{"compound": "Ti₆KO₁₂", "space_group": "#229", "method": "ML-hybrid DFT (HSE06)", "predicted band gap [eV]": 0.0}
{"compound": "Cu2MnSiS4", "space_group": "I-42m", "method": "ML-hybrid DFT (HSE06)", "electronic permittivity": 6.0}
{"compound": "Bi₂S₂Se", "space_group": "#15", "system": "neutral V_Se, Se-rich", "method": "ML-r²SCAN+rVV10", "formation energy [eV]": 2.0}
{"compound": "CaCu₂GeS₄", "space_group": "#121", "system": "one copper and one calcium atom with their lattice sites swapped, charge: 0", "method": "ML-DFT (r2SCAN)", "energy to exchange two nearby atoms [eV]": 1.3}
{"compound": "crystalline MoAlC₂–a-ZrO₂ interface", "method": "ML-DFT (r2SCAN)", "remark": "a learned potential made the glass", "unrelaxed work of separation [J/m²]": 2.7}
{"compound": "ReAg₃Cl₂F₆", "space_group": "#12", "method": "ML-hybrid DFT (HSE06)", "predicted band gap [eV]": 0.9}
{"compound": "BaSc2ZnSi", "space_group": "Imm2", "method": "ML-DFT (r2SCAN)", "shear modulus [GPa]": 28}
{"compound": "GaTi₄SiN₂", "space_group": "#187", "system": "(0001) surface plane", "method": "ML-DFT (r2SCAN)", "surface energy [J/m²]": 2.3}